Machine-learning estimates, not calculations

formula & symmetry & case & functional & remark & result \\
\hline
theta-Al$_2$O$_3$ & - & aluminum divacancy ($\mathrm{V_{Al}}$–$\mathrm{V_{Al}}$) & ML-HSE06 & shallow levels aren't counted & (1+/0) CTL above the VBM 0.58 eV \\
SiC & F$\bar{4}$3m, cubic & migration of the $\mathrm{Fe_{C}}$–$\mathrm{V_{C}}$ pair, 3C, charge state +2 & ML-predicted HSE06 & - & migration barrier 5.9 eV \\
GaSb & F-43m & Lu migration by the interstitial mechanism, zinc-blende, charge +1 & estimated HSE06 & - & migration barrier 1.51 eV \\
rutile (TiO$_2$) & - & Li–Lu defect pair ($\mathrm{Li_{i}}$–$\mathrm{Lu_{Ti}}$) & ML-predicted HSE06 & shallow levels aren't counted & (2+/1+) CTL above the VBM 0.32 eV \\
MgO & - & Zr–N defect pair ($\mathrm{Zr_{Mg}}$–$\mathrm{N_{O}}$) & ML-estimated HSE06 & shallow levels aren't counted & (2+/1+) CTL above the VBM 0.73 eV \\
HfZrO$_4$ & Pc, monoclinic & N–B defect pair ($\mathrm{N_{O}}$–$\mathrm{B_{Hf}}$), ordered alloy & ML-HSE06 & - & pairing energy for ($\mathrm{B_{Hf}}$-$\mathrm{N_{O}}$)[3+] formed from $\mathrm{B_{Hf}}$[0] + $\mathrm{N_{O}}$[3+] (positive = bound) 3.8 eV \\
2H-WSe2 & P63/mmc & Li on W's site next to Si on W's site & ML-estimated HSE06 & - & pairing energy for ($\mathrm{Li_{W}}$-$\mathrm{Si_{W}}$)[2-] formed from $\mathrm{Li_{W}}$[1-] + $\mathrm{Si_{W}}$[1-] (positive = bound) 0.57 eV \\
alpha-quartz SiO$_2$ & P3$_2$21, trigonal & vacancy–Sn defect pair ($\mathrm{V_{Si}}$–$\mathrm{Sn_{Si}}$) & surrogate HSE06 & - & pairing energy for neutral defects (positive = bound) 1.53 eV \\
beta-Si$_3$N$_4$ & - & C–C defect pair ($\mathrm{C_{Si}}$–$\mathrm{C_{Si}}$) & estimated HSE06 & - & pairing energy for E$_F$ at the CBM (positive = bound) -1.16 eV \\
cubic BAs & F$\bar{4}$3m, cubic & Fe–Al defect pair ($\mathrm{Fe_{B}}$–$\mathrm{Al_{B}}$) & ML-estimated HSE06 & shallow levels aren't counted & (1+/1-) CTL above the VBM 0.72 eV \\
HfSiO4 & I41/amd & Ta on Hf's site next to interstitial vanadium (V, which isn't a vacancy) & surrogate HSE06 & - & pairing energy for ($\mathrm{Ta_{Hf}}$-$\mathrm{vanadium_{i}}$)[0] formed from $\mathrm{Ta_{Hf}}$[0] + $\mathrm{vanadium_{i}}$[0] (positive = bound) 1.38 eV \\
sinoite (Si$_2$N$_2$O) & - & K–O defect pair ($\mathrm{K_{i}}$–$\mathrm{O_{N}}$) & surrogate HSE06 & - & pairing energy for ($\mathrm{O_{N}}$-$\mathrm{K_{i}}$)[2+] formed from $\mathrm{O_{N}}$[1+] + $\mathrm{K_{i}}$[1+] (positive = bound) -0.89 eV \\
MoS2 & P63/mmc & Ga migration by the interstitial mechanism, bulk 2H, charge +3 & surrogate HSE06 & - & migration barrier 1.11 eV \\
rutile SnO$_2$ & - & Zn–P defect pair ($\mathrm{Zn_{Sn}}$–$\mathrm{P_{Sn}}$) & surrogate HSE06 & - & pairing energy for E$_F$ at the VBM (positive = bound) 0.49 eV \\
rutile GeO$_2$ & P4$_2$/mnm, tetragonal & Na–vacancy defect pair ($\mathrm{Na_{i}}$–$\mathrm{V_{O}}$) & estimated HSE06 & - & pairing energy for ($\mathrm{V_{O}}$-$\mathrm{Na_{i}}$)[3+] formed from $\mathrm{V_{O}}$[2+] + $\mathrm{Na_{i}}$[1+] (positive = bound) -0.53 eV \\
Ge & - & Bi–Be defect pair ($\mathrm{Bi_{Ge}}$–$\mathrm{Be_{Ge}}$) & estimated HSE06 & - & pairing energy for neutral defects (positive = bound) 1.58 eV \\
monoclinic Ga$_2$O$_3$ & - & C–In defect pair ($\mathrm{C_{i}}$–$\mathrm{In_{Ga}}$) & ML-estimated HSE06 & shallow levels aren't counted & (1+/0) CTL above the VBM 3.25 eV \\
cubic Y2O3 & Ia-3 & O on Y's site next to Ti on Y's site & ML-HSE06 & - & pairing energy for ($\mathrm{O_{Y}}$-$\mathrm{Ti_{Y}}$)[4-] formed from $\mathrm{O_{Y}}$[3-] + $\mathrm{Ti_{Y}}$[1-] (positive = bound) 1.01 eV \\
ZnTe & F-43m & S migration by the interstitial mechanism, zinc-blende, charge +1 & ML-estimated r²SCAN & - & migration barrier 0.59 eV \\
zinc-blende SiGe & - & Se–As defect pair ($\mathrm{Se_{Ge}}$–$\mathrm{As_{Si}}$), ordered alloy & ML-estimated HSE06 & - & pairing energy for ($\mathrm{As_{Si}}$-$\mathrm{Se_{Ge}}$)[0] formed from $\mathrm{As_{Si}}$[1+] + $\mathrm{Se_{Ge}}$[0] + e⁻ (positive = bound) 0.94 eV \\
CdTe & - & migration of the In interstitial, charge state +1 & surrogate r²SCAN & - & migration barrier 0.9 eV \\
HfO$_2$ & Pca2$_1$, orthorhombic & migration of the Re interstitial, polar orthorhombic, charge state 0 & ML-HSE06 & - & migration barrier 2.27 eV \\
zinc-blende GaAs & F-43m & Be on Ga's site next to Te on As's site & surrogate HSE06 & - & pairing energy for E$_F$ at the VBM (positive = bound) 0.48 eV \\
wurtzite GaN & P63mc & Be on Ga's site next to Y on Ga's site & ML-predicted HSE06 & - & pairing energy for neutral defects (positive = bound) 0.36 eV \\